Estimates for ideal, clean interfaces

| Crystal | Functional | Work per unit area to separate the interface into two free surfaces [J m-2] |
|---|---|---|
| Fm-3m HgPo(100) on P63/mmc Cr2AlC(10-10) | ML-predicted r²SCAN+rVV10 | 1.4 |
| gallium fluoride (0001) [R-3c] covered by zinc sulfide (110) [F-43m] | ML-predicted r²SCAN+rVV10 | 0.6 |